Within ML-HSE06, SnIO3F (space group C2) is found to have an electronic contribution to the dielectric constant of 3.72.
Within ML-r²SCAN, amorphous SiO2/HfO2 with an oxide layer of 75% La and 25% Na (remark: a learned potential made the glass; this method failed a lab check; the HfO2 is largely crystalline) is found to have a ΔV_T of -0.969 V.
Within ML-r²SCAN, Bi in the Cu matrix (T = 650 K) is found to have a grain boundary segregation free energy of -1.03 eV.
Within ML-r²SCAN with HSE06 band edges, the Cr_In defect in InAl3Sb4 (space group P-43m) (remark: further charges may be stable) is found to have a (0/-1) acceptor level above the valence band of 0.67 eV.
Within ML-r²SCAN+rVV10, Sr3IrO5 (space group P31m) is found to have an enthalpy of formation of -2.37 eV/atom.
Within ML-r²SCAN+rVV10, amorphous Cu60Zr20Si12Ca8 oxide (remark: a learned potential made the glass) is found to have a Young's modulus (Y) of 87 GPa.
a stack of two TiNBr monolayers was studied in ML-r²SCAN+rVV10 (remark: this method failed a lab check), where its work of adhesion equals 0.245 J/m².
Within ML-HSE06 + spin-orbit coupling, the junction between AlGaN (Al fraction 0.6875) and InN on In0.1875Ga0.8125N(0001) (remark: this method failed a lab check) is found to have a band offset VBM(first layer) − VBM(second layer) of -0.93 eV.
V8Fe9Co3Pd8 (space group P-42m) was studied in ML-GW (G₀W₀@r²SCAN), where its predicted electronic band gap equals 0.11 eV.
Within ML-r²SCAN and r²SCAN+rVV10, Ag2HgTiTe3Se (space group Cm) is found to have an electronic contribution to the dielectric constant of 10.7.
the TaO2(100)/Ca3VN3(010) interface was studied in ML-r²SCAN+rVV10 with HSE06 band edges (remark: this method failed a lab check), where its electron injection barrier equals 1.14 eV.
Sr5Ga3 (space group R3m) was studied in ML-r²SCAN, where its electron-phonon resistivity at 300 K equals 147 μΩ·cm.
the junction between ZnMgTe (Zn fraction 0.3125) and HgMgSe (Hg fraction 0.25) on GaSb(110) was studied in ML-HSE06 + spin-orbit coupling (remark: this method failed a lab check), where its band offset VBM(first layer) − VBM(second layer) equals 0.81 eV.
Within ML-r²SCAN, Zn3P2O8 (space group Cmce) is found to have a mean linear CTE at 300 K of 8.4 ppm/°C.
Pd2GeSb (space group P4/mmm) was studied in ML-r²SCAN, where its bulk modulus K equals 120 GPa.
Within ML-r²SCAN, YRu2Zn3 (space group P-3m1) is found to have a modulus of elasticity in shear of 42.5 GPa.